Surrogate-model predictions

hexagonal La2O3 (P-3m1), La_O-V_La complex | ML-predicted HSE06 (remark: shallow levels aren't counted) | thermodynamic +2/0 level above the valence band: 2.97 eV
B3 AlAs, Ga_Al substitutional defect and an extra Be atom between lattice sites side by side | surrogate HSE06 (remark: shallow levels aren't counted) | +2/0 charge-state transition energy above the VBM: 1.12 eV
In0.5Ga0.5As, with In and Ga in alternate (001) planes (the real alloy is mostly random), S on As's site next to Ta on Ga's site | ML-estimated HSE06 (remark: shallow levels aren't counted) | thermodynamic charge transition level (+2/+1) from the valence band: 0.1 eV
bixbyite In2O3, substitutional gallium on the indium sublattice next to a carbon atom at an interstitial site | ML-predicted HSE06 (remark: shallow levels aren't counted) | (+4/+2) level measured from the valence band maximum: 1.79 eV
fluorite CaF2, Y substituting for Ca with a single Re atom replacing Ca as its nearest neighbour | ML-HSE06 (remark: shallow levels aren't counted) | location of ε(+2/+1) above the valence band edge: 6.21 eV
bulk 2H-WSe2, P-on-Se substitution as a nearest neighbour of the Ni interstitial | estimated HSE06 (remark: shallow levels aren't counted) | 0/-1 thermodynamic level (from VBM): 1.19 eV
silicon, nearest-neighbour configuration of the Pd-on-Si substitution and the Li interstitial | ML-predicted HSE06 (remark: shallow levels aren't counted) | ε(+1/0) above the valence band maximum: 0.49 eV
bulk 2H-MoS2, Na on Mo's site next to W on Mo's site | ML-HSE06 (remark: shallow levels aren't counted) | position of the -2/-3 level above the VBM: 1.01 eV
wurtzite BeO, Mg_Be substitution next to a Zr_Be substitution | ML-predicted HSE06 (remark: shallow levels aren't counted) | thermodynamic -2/-3 level above the valence band: 9.19 eV
monoclinic HfO2, nearest-neighbour configuration of the Na interstitial and S occupying one O site | ML-estimated HSE06 (remark: shallow levels aren't counted) | +7/+5 level, VBM-referenced: 0.75 eV
corundum (Al2O3), Li at a site normally held by Al and Ga at a site normally held by Al on neighbouring sites | ML-predicted HSE06 (remark: shallow levels aren't counted) | transition level for 0/-1 relative to the VBM: 1.19 eV
monoclinic ZrO2, nearest-neighbour pair of one C atom in an interstitial position and the Sc_Zr substitutional defect | ML-HSE06 (remark: shallow levels aren't counted) | position of the -2/-3 level above the VBM: 3.88 eV
wurtzite AlN, Be on the Al site next to interstitial C | ML-HSE06 (remark: shallow levels aren't counted) | -1/-2 thermodynamic level (from VBM): 4.63 eV
zinc-blende GaP (F-43m), extra, interstitial nickel atom beside tellurium substituting for phosphorus | ML-predicted HSE06 (remark: shallow levels aren't counted) | +2/+1 level, VBM-referenced: 0.09 eV
rutile SnO2 (P42/mnm), Sn monovacancy and substitutional Te on the O site on neighbouring sites | ML-estimated HSE06 (remark: shallow levels aren't counted) | transition level above valence band (0/-1): 2.39 eV
rutile GeO2, complex of a Ga_Ge substitution and a Ni atom at an interstitial site | ML-predicted HSE06 (remark: shallow levels aren't counted) | 0/-1 charge-state transition energy above the VBM: 3.5 eV
wurtzite GaN, one Be atom in place of a host Ga atom immediately neighbouring one Ba atom in place of a host Ga atom | ML-predicted HSE06 (remark: shallow levels aren't counted) | position of the -1/-2 level above the VBM: 1.87 eV
3C-SiC, Nb_Si-V_C complex | ML-HSE06 (remark: shallow levels aren't counted) | (+1/0) level measured from the valence band maximum: 1.39 eV
cubic Y2O3 (Ia-3), nearest-neighbor pair of Hf on the Y site and a Cl_O substitution | ML-estimated HSE06 (remark: shallow levels aren't counted) | transition level above valence band (0/-1): 5.36 eV
rhombohedral LaAlO3, one Na atom in place of a host Al atom adjacent to the C_O substitutional defect | ML-HSE06 (remark: shallow levels aren't counted) | transition level above valence band (+2/0): 2.98 eV
SiGe, ordered as zinc blende (the real alloy is random), N on Si's site next to interstitial Li | estimated HSE06 (remark: shallow levels aren't counted) | position of the +1/0 level above the VBM: 0.04 eV
InGaZnO4 (P2/m), nearest-neighbour pair of a single Sc atom replacing In and Fe occupying one In site, an ordered alloy | estimated HSE06 (remark: shallow levels aren't counted) | transition level above valence band (+1/0): 0.38 eV
beta-Si3N4 (P63/m), substitutional strontium on the silicon sublattice beside an Ag_Si substitution | surrogate HSE06 (remark: shallow levels aren't counted) | ε(-1/-2) referenced to the valence band edge: 2.23 eV
Hf0.5Zr0.5O2 in hafnia's polar orthorhombic form, with Hf and Zr in alternate (001) planes, Na at a site normally held by Zr with one C atom in place of a host Hf atom as its nearest neighbour | estimated HSE06 (remark: shallow levels aren't counted) | (0/-1) level measured from the valence band maximum: 1.05 eV
cubic BAs, defect pair of C replacing As and a vanadium interstitial defect | estimated HSE06 (remark: shallow levels aren't counted) | (0/-) acceptor level above the valence band: 1.81 eV
ZrSiO4 (I41/amd), empty Zr lattice site paired with the Cl interstitial at nearest-neighbour distance | ML-estimated HSE06 (remark: shallow levels aren't counted) | transition level above valence band (-1/-2): 2.06 eV
α-quartz SiO2, Br_O substitution paired with magnesium at a silicon site | ML-predicted HSE06 (remark: shallow levels aren't counted) | position of the 0/-1 level above the VBM: 2.61 eV
HfSiO4 (I41/amd), nearest-neighbor pair of interstitial F and a S_O substitution | estimated HSE06 (remark: shallow levels aren't counted) | E(+2/+1) − E_VBM: 1.56 eV
monoclinic gallium oxide, defect pair of a gallium vacancy and a vanadium interstitial | ML-HSE (remark: shallow levels aren't counted) | (0/-) acceptor level above the valence band: 2.7 eV
cubic Sc2O3, nearest-neighbour configuration of one Na atom in place of a host Sc atom and one Na atom in place of a host Sc atom | ML-HSE06 (remark: shallow levels aren't counted) | position of the -2/-4 level above the VBM: 1.95 eV
cubic GaAs, K_Ga-F_i pair | ML-estimated HSE06 (remark: shallow levels aren't counted) | energy of the -2/-3 transition above the valence band top: 1 eV
diamond-cubic Ge (Fd-3m), As_Ge-Li_i complex | ML-HSE06 (remark: shallow levels aren't counted) | location of ε(+2/0) above the valence band edge: 0.56 eV